Estimates, from a fitted model

# ML-estimated hardness [GPa]; ML-estimated mean atomic volume [Å³ per atom]
S<sub>6</sub>Sn<sub>2</sub>Zn<sub>3</sub>: 2.07 22
BiCoMn<sub>2</sub>: 3.35 16.0
Cr<sub>0.67</sub>W<sub>0.33</sub>N: 19.7 9.2
CdCuDyS<sub>3</sub>: 2.34 21
CuHgScSe<sub>3</sub>: 1.56 23
RuZr<sub>8</sub>: 3.31 22
SiW<sub>2</sub>: 14.7 14.3
Rh<sub>3</sub>ScSi: 7.3 14.5
B<sub>4</sub>CrGe<sub>4</sub>TbY<sub>5</sub>: 7.4 18.0
Cu<sub>0.02</sub>Pt<sub>0.02</sub>PdTe<sub>2</sub>: 1.72 24
CuEuLaTe<sub>3</sub>: 1.59 31
HgRb<sub>2</sub>Se<sub>9</sub>Si<sub>9</sub>: 2.18 27
Nb<sub>2</sub>P<sub>0.56</sub>As<sub>0.44</sub>C: 6.6 13.7
C<sub>2</sub>CaGa<sub>2</sub>: 9.3 13.8
Er<sub>4</sub>O<sub>9</sub>Sr<sub>3</sub>: 6.8 15.4
Sr9Mg3P8: 3.76 28
AlPO<sub>3.99</sub>S<sub>0.01</sub>: 8.0 13.1
YbRhSi: 6.3 17.1
B<sub>4</sub>Co<sub>2</sub>Zr: 19.8 9.0
Ti<sub>2</sub>Al<sub>0.74</sub>Sn<sub>0.26</sub>C: 5.4 14.0
S<sub>10</sub>Sb<sub>2</sub>Tl<sub>9</sub>V: 0.53 27
InIrRhSe: 4.78 17.3
Hf0.7Nb0.3B2: 20.8 9.6
Nd2Te4Se11: 1.30 28
FeAlPdSn<sub>0.8</sub>Ge<sub>0.2</sub>: 5.1 15.1
Ti0.25Hf0.75B2: 22.7 9.6
C<sub>5</sub>HfNbTiVY: 23.4 11.9
C<sub>4</sub>SiTl<sub>4</sub>: 3.01 19.8
NdAl0.5Si1.5: 5.0 21
La3Lu13S24: 3.42 23
Er<sub>2</sub>Pt<sub>2</sub>SbSn: 5.6 22
Co<sub>10</sub>V<sub>2</sub>Y: 6.4 12.6